Estimated by a model fitted to DFT

## ZrO₂ (zirconium(IV) oxide) [P2₁/c], Coᵢ migration, monoclinic, q=+2
ML-estimated r²SCAN results
migration barrier: 3.16 eV

## rock-salt magnesium monoxide, defect pair of As incorporated on the Mg sublattice and a Na interstitial defect (As_{Mg}–Naᵢ)
ML-predicted HSE06 results
remark: shallow levels aren't counted
transition level ε(0/-) measured from the VBM: 6.25 eV

## anatase TiO2 [I41/amd], Ti on O's site next to interstitial K
ML-estimated HSE06 results
remark: shallow levels aren't counted
transition level ε(+/0) measured from the VBM: 3.51 eV

## wurtzite ZnO [P63mc], Si on Zn's site next to interstitial N
estimated HSE06 results
binding energy of the complex (energy cost of separating the pair) for (Si_{Zn}-Nᵢ)• from Si_{Zn}•• + Nᵢ′: 1.78 eV

## 4H-carborundum, defect pair of Zn incorporated on the Si sublattice and an O interstitial defect (Zn_{Si}–Oᵢ)
ML-HSE06 results
remark: shallow levels aren't counted
transition level ε(0/-) measured from the VBM: 0.75 eV

## HfZrO₄ (hafnium zirconate) [Pc], defect pair of Al incorporated on the Hf sublattice and a N interstitial defect (Al_{Hf}–Nᵢ), an ordered alloy
estimated HSE06 results
binding energy of the complex (energy cost of separating the pair) for neutral defects: 2.52 eV

## zircon-type ZrSiO₄, defect pair of C incorporated on the Zr sublattice and the O vacancy (C_{Zr}–V_{O})
surrogate HSE06 results
remark: shallow levels aren't counted
transition level ε(3-/4-) measured from the VBM: 5.82 eV

## tetragonal germanium(IV) oxide, defect pair of B incorporated on the Ge sublattice and N incorporated on the O sublattice (B_{Ge}–N_{O})
surrogate HSE06 results
binding energy of the complex (energy cost of separating the pair) for (B_{Ge}-N_{O})•• from B_{Ge}× + N_{O}••: 3.16 eV

## zinc-blende GaAs [F-43m], Mg on Ga's site next to interstitial C
estimated HSE06 results
remark: shallow levels aren't counted
transition level ε(+/0) measured from the VBM: 0.38 eV

## diamond-cubic germanium [Fd3̄m], defect pair of substitutional P and substitutional S (P_{Ge}–S_{Ge})
surrogate HSE06 results
binding energy of the complex (energy cost of separating the pair) for (P_{Ge}-S_{Ge})• from P_{Ge}• + S_{Ge}×: 0.92 eV

## wurtzite gallium mononitride [P6₃mc], defect pair of Hf incorporated on the Ga sublattice and Sn incorporated on the Ga sublattice (Hf_{Ga}–Sn_{Ga})
ML-HSE06 results
remark: shallow levels aren't counted
transition level ε(2+/+) measured down from the CBM: 0.11 eV

## elemental silicon-I, defect pair of a vanadium interstitial defect and a vanadium interstitial defect
ML-estimated HSE06 results
binding energy of the complex (energy cost of separating the pair) for neutral defects: 1.5 eV